Surrogate-model predictions

Formula; Space group; System; Theory; Remark; Result
beta-silicon nitride; -; In(Si)-S(N) complex; ML-DFT-HSE06; -; E_bind (isolated defects minus complex) for In(Si)′ + S(N)• → (In(Si)-S(N))× 0.9 eV
4H-silicon carbide; -; Ag(Si)-O(i) complex; ML-predicted DFT-HSE06; -; E_bind (isolated defects minus complex) for neutral defects 1.13 eV
GaP; F-43m; Pd migration by the interstitial mechanism, zinc-blende, charge +2; estimated DFT-r2SCAN; -; migration barrier 0.78 eV
2H-WSe2; P63/mmc; Ni on W's site next to Ti on W's site; surrogate DFT-HSE06; shallow levels aren't counted; transition level ε(0/−1) measured from the VBM 0.19 eV
bixbyite scandium oxide; -; V(Sc)-mediated Sr(Sc) diffusion, net charge -4; estimated DFT-r2SCAN; -; migration barrier 2.69 eV
zinc-blende SiGe; F-43m; Al on Ge's site next to S on Si's site, an ordered alloy; ML-estimated DFT-HSE06; shallow levels aren't counted; transition level ε(+1/0) measured from the VBM 0.77 eV
zircon-type hafnium silicate; -; P(Si)-Sn(Si) complex; ML-DFT-HSE06; shallow levels aren't counted; transition level ε(−3/−5) measured from the VBM 7.05 eV
baddeleyite (zirconia); -; Cl(O)-Sn(Zr) complex; surrogate DFT-HSE06; -; E_bind (isolated defects minus complex) for Cl(O)••• + Sn(Zr)• → (Cl(O)-Sn(Zr))•••• -0.03 eV
cuprite cuprous oxide; -; interstitial Co (Co(i)) diffusion, triply positive; ML-DFT-r2SCAN; -; migration barrier 0.76 eV
tetragonal rutile tin dioxide; -; As(O)-Co(i) complex; surrogate DFT-HSE06; shallow levels aren't counted; transition level ε(+7/+5) measured from the VBM 0.44 eV
zinc-blende GaAs; F-43m; Si on As's site next to interstitial Na; ML-DFT-HSE06; -; E_bind (isolated defects minus complex) for neutral defects 1.73 eV
α-alumina; -; V(Al)-Li(i) complex; ML-estimated DFT-HSE06; shallow levels aren't counted; transition level ε(−1/−2) measured from the VBM 1.6 eV
zinc-blende ZnS; -; interstitial Pt (Pt(i)) diffusion, doubly positive; ML-predicted DFT-HSE06; -; migration barrier 1.02 eV
wurtzite zinc oxide; P6_3mc, no. 186; Si(Zn)-F(i) complex; ML-predicted DFT-HSE06; -; E_bind (isolated defects minus complex) for neutral defects 3 eV
ferroelectric orthorhombic hafnium oxide; -; Be(Hf)-F(O) complex; ML-estimated DFT-HSE06; -; E_bind (isolated defects minus complex) for Be(Hf)• + F(O)• → (Be(Hf)-F(O))•• 0.53 eV
zinc-blende aluminum arsenide; -; Al(As)-Ga(Al) complex; estimated DFT-HSE06; -; E_bind (isolated defects minus complex) for neutral defects 0.49 eV